## CoBiS₃ (space group Pnma), at a temperature of 300 K
ML-r²SCAN+rVV10 results
kL (no isotope scattering): 3.6 W m⁻¹ K⁻¹